Machine-learning estimates, not calculations

ML-predicted HSE06 run on romarchite (stannous oxide), tin vacancy defect next to a titanium-for-tin substitution (Vac_{Sn}–Ti_{Sn}) finished: binding energy (positive if they attract) (between neutral defects) = 0.21 eV
surrogate HSE06 run on monoclinic HfO2 in P21/c, interstitial O next to interstitial vanadium (V, which isn't a vacancy) finished: binding energy (positive if they attract) (between neutral defects) = 3.85 eV
ML-predicted HSE06 run on diamond-cubic Ge in Fd-3m, B on Ge's site next to Be on Ge's site finished: binding energy (positive if they attract) (B_Ge(-1) + Be_Ge(-2) → B_Ge–Be_Ge(-3)) = -0.87 eV
ML-predicted HSE06 run on zinc-blende ZnS in F-43m, sulfur vacancy defect next to a tungsten-for-zinc substitution (Vac_{S}–W_{Zn}) finished: binding energy (positive if they attract) (W_Zn(-1) + v_S(0) → W_Zn–v_S(-1)) = 1.64 eV
ML-HSE06 run on diamond cubic silicon, single vacancy next to substitutional strontium (Vac_{Si}–Sr_{Si}) finished: binding energy (positive if they attract) (Sr_Si(+1) + v_Si(0) → Sr_Si–v_Si(+1)) = 3.87 eV
surrogate HSE06 run on α-quartz silicon dioxide, zirconium-for-silicon substitution next to an arsenic-for-oxygen substitution (Zr_{Si}–As_{O}) finished: binding energy (positive if they attract) (As_O(+3) + Zr_Si(0) → As_O–Zr_Si(+3)) = 2.54 eV
surrogate HSE06 run on c-indium(III) oxide, indium vacancy defect next to a silver-for-indium substitution (Vac_{In}–Ag_{In}) finished: binding energy (positive if they attract) (between neutral defects) = 1.52 eV
ML-estimated HSE06 run on rutile stannic oxide in P4_2/mnm, silicon-for-tin substitution next to a carbon-for-oxygen substitution (Si_{Sn}–C_{O}) finished: binding energy (positive if they attract) (between neutral defects) = 1.36 eV
estimated HSE06 run on monoclinic gallium(III) oxide, gallium vacancy defect next to an iodine-for-oxygen substitution (Vac_{Ga}–I_{O}) finished: binding energy (positive if they attract) (I_O(+1) + v_Ga(+1) → I_O–v_Ga(+2)) = 4.06 eV
surrogate r2SCAN run on tetragonal ZrO2 (zirconium dioxide) in P4_2/nmc, diffusion of the S_{O}-Vac_{O} complex, tetragonal, doubly positive finished: migration barrier = 1.53 eV
surrogate HSE06 run on θ-aluminum oxide, niobium-for-aluminum substitution next to a gallium-for-aluminum substitution (Nb_{Al}–Ga_{Al}) finished: binding energy (positive if they attract) (Fermi level at the valence band's top) = -0.02 eV
ML-HSE06 run on cubic yttria in Ia-3, zirconium-for-yttrium substitution next to a sodium-for-yttrium substitution (Zr_{Y}–Na_{Y}) finished: binding energy (positive if they attract) (Na_Y(-2) + Zr_Y(0) → Na_Y–Zr_Y(-2)) = 0.21 eV
estimated HSE06 run on 2H-aluminum nitride, molybdenum-for-aluminum substitution next to a germanium-for-aluminum substitution (Mo_{Al}–Ge_{Al}) (remark: shallow levels aren't counted) finished: transition level above valence band (+1/0) = 4.1 eV
estimated HSE06 run on sphalerite-type cadmium telluride, lanthanum-for-cadmium substitution next to a gallium-for-tellurium substitution (La_{Cd}–Ga_{Te}) finished: binding energy (positive if they attract) (Fermi level at mid-gap) = 0.65 eV
ML-estimated HSE06 run on ZrSiO4 in I41/amd, I on O's site next to Sn on Zr's site (remark: shallow levels aren't counted) finished: transition level above valence band (+3/+2) = 0.29 eV
estimated HSE06 run on zinc-blende silicon carbide, copper in an interstitial position next to a magnesium-for-carbon substitution (Cu_{i}–Mg_{C}) finished: binding energy (positive if they attract) (between neutral defects) = 2.49 eV
surrogate HSE06 run on cubic MgO (magnesia) in Fm-3m, diffusion of the Se_{O}-Vac_{O} complex, rock-salt, doubly positive finished: migration barrier = 2.71 eV
ML-HSE06 run on wurtzite ZnO in P63mc, Al on Zn's site next to interstitial Na finished: binding energy (positive if they attract) (Fermi level at mid-gap) = -0.55 eV
ML-predicted HSE06 run on zinc-blende AlAs in F-43m, Be on Al's site next to S on As's site finished: binding energy (positive if they attract) (Be_Al(-1) + S_As(+1) → Be_Al–S_As(0)) = 0.62 eV
ML-predicted HSE06 run on wurtzite gallium(III) nitride, manganese in an interstitial position next to a tin-for-gallium substitution (Mn_{i}–Sn_{Ga}) finished: binding energy (positive if they attract) (Sn_Ga(+1) + Mn_i(+2) → Sn_Ga–Mn_i(+3)) = -1.16 eV
ML-HSE06 run on orthorhombic Si2N2O (disilicon dinitride oxide) in Cmc2_1, molybdenum-for-silicon substitution next to a lanthanum-for-silicon substitution (Mo_{Si}–La_{Si}) finished: binding energy (positive if they attract) (Fermi level at mid-gap) = 0.38 eV
ML-HSE06 run on 2H-molybdenum disulphide, niobium-for-molybdenum substitution next to a lanthanum-for-molybdenum substitution (Nb_{Mo}–La_{Mo}) (remark: shallow levels aren't counted) finished: transition level above valence band (0/-1) = 0.44 eV
ML-predicted HSE06 run on zinc-blende SiGe, sodium in an interstitial position next to a sulfur-for-silicon substitution (Na_{i}–S_{Si}), ordered arrangement of the alloy atoms (remark: shallow levels aren't counted) finished: transition level above valence band (0/-1) = 1.06 eV
ML-r2SCAN run on cubic Cu2O (copper(I) oxide) in Pn-3m, Fe_{i} diffusion, cuprite, net charge 0 finished: migration barrier = 0.32 eV